MgCu₄Ge₂(0001) surface (space group R3̄m, #166) by ML-r2SCAN -> workfunction 3.6 eV
Ca2CuOsO6 (space group I4/mmm), (101) surface by ML-r2SCAN -> workfunction 4.5 eV
LaY (space group P63/mmc), (10-12) surface by ML-r2SCAN -> workfunction 3.0 eV
BZn₈Sb(010) surface (space group Imm2, #44) by ML-r²SCAN+rVV10 -> workfunction 4.4 eV